Estimated by a model fitted to DFT

monoclinic HfO2, Lu on Hf's site next to interstitial Co by ML-predicted HSE06 → neutral binding energy 4.03 eV